All values below are estimates from a machine-learned model of what the named method would give, not calculations or measurements. Some random noise has been added.

Estimated defect-defect binding energy for SiGe (F-43m) containing In at a site normally held by Si and an interstitial Nb atom as nearest neighbours (remark: all defects neutral) (estimated HSE06): 1.13 eV.
The short answer is that the estimated HSE06 defect-pair binding energy (all species neutral, positive for attraction) for substitutional vanadium on the Si site as a nearest neighbour of Sn at a site normally held by Si in SiGe, ordered as zinc blende (the real alloy is random) is 0.21 eV.
Turning to the Ti interstitial directly beside one Mn atom in an interstitial position in germanium, the estimated HSE06 neutral-pair binding energy amounts to 2.2 eV.
The estimated HSE06 result for the binding energy (cost of moving the two defects far apart, all species neutral) of the first-neighbour pair formed by substitutional Ga on the Si site and C occupying one Si site in SiGe, ordered as zinc blende (the real alloy is random) is about -0.24 eV.
Our estimated HSE06 estimate of the binding energy for the first-neighbour pair formed by an extra Cl atom between lattice sites and a single Ga atom replacing Si in Si (remark: all defects neutral) is about 0.84 eV.
Property: neutral-state binding energy; system: O substituting for Ge in the first coordination shell of the Mo interstitial in Ge (Fd-3m); estimated HSE06 value: 2.89 eV.
In the estimated HSE06 description of a pair of adjacent defects in SiGe (F-43m) comprising one In atom in place of a host Si atom and one Cr atom in an interstitial position, the association energy (energy released on pairing, with all species neutral) is about 1.42 eV.
In this work, the pair binding energy for a defect pair in SiGe, ordered as zinc blende (the real alloy is random) with the Ag interstitial next to substitutional B on the Ge site (remark: all defects neutral) at the estimated HSE06 level is 0.9 eV.
With estimated HSE06, the pair binding energy (energy of the isolated neutral defects minus that of the neutral pair) for an extra Nb atom between lattice sites paired with a substitutional In atom at nearest-neighbour distance in Si (Fd-3m) is 1.7 eV.
Estimated HSE06 | Ge (Fd-3m) containing a substitutional Cl atom and Ta occupying one Ge site as nearest neighbours | defect binding energy (pair and separate parts all uncharged, positive means bound) | 2.1 eV
This section concerns substitutional Se and Al occupying one Ge site in adjacent positions in the germanium lattice, whose neutral-pair binding energy in estimated HSE06 is 1.8 eV.
The estimated HSE06 result for the defect-pair binding energy (all species neutral, positive for attraction) of W on the Ge sublattice and the B_Si substitutional defect side by side in SiGe (F-43m) is 0.4 eV.
The estimated HSE06 data give the binding energy (separated minus paired, all defects neutral) for Be on a host lattice site and interstitial Ru in adjacent positions in the silicon lattice as about 2.3 eV.
